Learned estimates of DFT results for real and hypothetical materials (not simulated directly)

[ML-r²SCAN+rVV10 on a learned potential's paths] BiSbSe3 (Cmcm), migration of the Se vacancy, ion charge: -2, path: the easiest: migration barrier = 0.7 eV
[ML-r²SCAN+rVV10] non-crystalline In2O3-ZnO-SiO2 (molar ratio 65.3:23.1:11.6) (remark: a learned potential made the glass): density = 6.5 g/cm³
[an ML model of a dielectric-dependent hybrid + SOC] Ba0.5Pb0.5TiO3/SrZrO3 heterojunction on a (001) KNbO3 substrate (remark: this method failed a lab check): hole barrier from the first layer into the second = 1.3 eV
[ML-DFT-r2SCAN] Zr3Ni on an a-HfSiO4 substrate (remark: a learned potential made the glass; this method failed a lab check): effective work function = 3.9 eV
[ML-r²SCAN with HSE06's shift] non-crystalline Ga2O3-SnO2-WO3-TeO2 (molar ratio 31.6:32.9:31.6:3.9) (remark: a learned potential made the glass; this method failed a lab check): predicted Tauc gap = 3.9 eV
[ML-r²SCAN+rVV10] amorphous Si36Cu25W20B19 oxide (remark: a learned potential made the glass): density = 3.7 g/cm³
[ML-DFT-r2SCAN] Mg4Mn8Ag3Sb15 (Amm2): predicted band gap = 0.0 eV
[ML-r²SCAN+rVV10] AgPF6 (R-3m): predicted band gap = 3.9 eV
[ML-DFT-r2SCAN] Al3Si2BAu18 (C2): plasma frequency = 4.0 eV
[ML-DFT-r2SCAN] Sr/ZnSe (001) stack: interface energy = -4.3 J/m²
[ML-r²SCAN+rVV10] P21/m ZrSe3(001) on Pm-3m KHgF3(100) (remark: this method failed a lab check): work of separation = 0.5 J/m²
[ML-DFT-HSE06] Gd3Nb2Au3O14(100) slab (P-1), from the bulk band edges: ionization potential = 6.9 eV
[ML-DFT-r2SCAN] VFe2InSe4(001) slab (I-42m), from the bulk band edges: ionization potential = 5.3 eV
[ML-DFT-r2SCAN] BaSr2Ag3B3S9 (P21/c): mean electron mass = 0.8 electron masses
[ML-r²SCAN+rVV10] Ir (001) on GaN (10−10) (remark: this method failed a lab check): work of separation = 2.9 J/m²
[ML-DFT-r2SCAN] InHf3N2 (P63/mmc): mean linear thermal expansion at 300 K = 8 ppm/K